{"compound": "monoclinic AlF2KNa2O10Si4(1 0 0) surface", "space_group": "C2, no. 5", "method": "ML-r2SCAN+rVV10", "ionisation energy [eV]": 5.99}
{"compound": "tetragonal DyIO4Y2(0 0 1) surface", "space_group": "P4/mmm, no. 123", "method": "ML-r2SCAN", "remark": "4f levels left out", "ionisation energy [eV]": 6.97}
{"compound": "tetragonal GeMgO6Te(1 0 0) surface", "space_group": "P4_2nm, no. 102", "method": "ML-r2SCAN+rVV10", "ionisation energy [eV]": 8.30}
{"compound": "orthorhombic strontium yttrium silver sulfide (SrYAgS3)", "space_group": "Pnma, no. 62", "system": "(1 0 1) face", "method": "ML-r2SCAN+rVV10", "ionisation energy [eV]": 5.32}